To the reader: each result here is what a machine-learned model estimates the named functional would give, not a calculation or measurement. Some random noise has been added.

In the case of the vacancy-centred N3V cluster in diamond-cubic Ge (Fd-3m) after capturing Ni at an interstitial site, the interstitial detachment energy (cost of moving the added interstitial far from the cluster, all species neutral) from ML-HSE is about 1.4 eV.
Method: ML-HSE; property: complex binding energy (isolated defects minus complex) for neutral pair from neutral constituents; structure: the C_{As}–Ba_{Al} complex in zinc-blende AlAs; value: about 0.8 eV.
The ML-r²SCAN segregation energy (best interface site versus semiconductor bulk, negative values favour pile-up) for Mg at a site normally held by Si in the interfacial region of Ca5Ge3/Si(100) (remark: an idealized interface) is -2.66 eV.
The ML-r²SCAN+rVV10 functional places the relaxed separation work for TiN(001) bonded to corundum-type Al2O3(0001) with a sheet density of 3.1e14 Mn atoms per cm² in between (remark: this method failed a lab check: a work of adhesion's change between two substrates) at 1.42 J/m2.
Based on ML-r²SCAN, the interface segregation energy for an interface between NiGe and Si(110) containing the Cr interstitial (remark: an idealized interface) is estimated at about -2.1 eV.
The ML-HSE value of the binding energy of the complex (energy released on pairing) for neutral defects for a Ta interstitial defect neighboring a H interstitial defect (Taᵢ–Hᵢ) in 2H-WSe₂ (No. 194) is 2.51 eV.
For reference, the ML-HSE E<sub>b</sub> (positive = bound) for neutral pair from neutral constituents for the Zr<sub>i</sub>–Fe<sub>Ge</sub> pair in α-Ge is 2.6 eV.
With ML-r²SCAN, the segregation energy per atom (most stable interface position minus a position inside the semiconductor) for substitutional Ge at the Si(111) face beneath a layer of Mo3Ge (A15) (remark: an idealized interface) is about 0.17 eV.
Turning to an extra Fe atom between lattice sites sitting between the Pb film and the SiGe(110) surface (remark: an idealized interface), the ML-r²SCAN best-site segregation energy amounts to about -1.1 eV.
ML-r²SCAN puts the segregation energy (negative when the best interface site is more stable than a site inside the semiconductor) for a substitutional Te atom located at the Ge(100)/LaIr2 (relaxed from COD 2310884) boundary (remark: an idealized interface) at -2.99 eV.
